Calculated results with some random noise added

At the approximate HSE06 level, a Re atom occupying a W site next to a H interstitial in bulk 2H-WSe2 (remark: the donor level of Re_W is probably too deep) shows an association energy for Re_W(0) + H_i(+1) → Re_W–H_i(+1) of 0.15 eV.
At the approximate HSE06 level, the F_O-V_Y pair in cubic Y2O3 (remark: the host may rearrange around F_O–v_Y(+1)) shows a E(+1/-2) − E_VBM of 1.76 eV.